Machine-learning estimates:

Calculations on rhombohedral Ba2LaNbO6 (R-3, No. 148) with ML-DFT-r2SCAN yield a high-frequency dielectric constant ε∞ (r2SCAN) of 4.48.